# Properties predicted by machine learning for known or invented materials

Compound; Symmetry; Method; Estimated band-gap energy [eV]
Hf4Fe8CuAu3C4; P1; ML-HSE06; 0.0